## AuCu3Al4 [P4/mmm]
ML-r²SCAN results
transverse wave speed c_T: 2.2 km/s

## Y6PtS5 [C2/m]
ML-r2SCAN+rVV10 results
ħω_p (max): 2.1 eV